* aluminium niobate (P2/c), Nbᵢ defect: ML-r2SCAN with HSE06 band edges (remark: further charges may be stable) (-1/0) thermodynamic transition level above the valence band edge 4.11 eV
* KBr·H₂O (Cmcm), N_O defect: ML-HSE06 (remark: further charges may be stable) (-1/0) thermodynamic transition level above the valence band edge 3.16 eV
* RbAg₃Sc₂Te₅ (rubidium silver scandium telluride) (Cmcm), P_Te defect: ML-HSE06 (remark: further charges may be stable) (-1/0) thermodynamic transition level above the valence band edge 0.00 eV
* Pb₃ZrHf₂O₉ (lead zirconium hafnium oxide) (Pmm2), Al_Hf defect: ML-r2SCAN with HSE06 band edges (remark: further charges may be stable) (-1/0) thermodynamic transition level above the valence band edge 0.34 eV
* TiTaSbO₆ (P1̄), Bi_O defect: ML-HSE06 (remark: further charges may be stable) (-1/0) thermodynamic transition level above the valence band edge 2.60 eV
* CdGeAsP (Cc), In_Cd defect: ML-DD-RSH-CAM (remark: further charges may be stable) (-1/0) thermodynamic transition level above the valence band edge 1.36 eV
* BeSnP₂ (beryllium tin phosphide) (I4̄2d), Li_Be defect: ML-DD-RSH-CAM (remark: further charges may be stable) (-1/0) thermodynamic transition level above the valence band edge 0.04 eV
* DyAgSe₂ (dysprosium silver selenide) (C2/m), V_Ag defect: ML-HSE06 (remark: further charges may be stable; 4f levels left out) (-1/0) thermodynamic transition level above the valence band edge 0.01 eV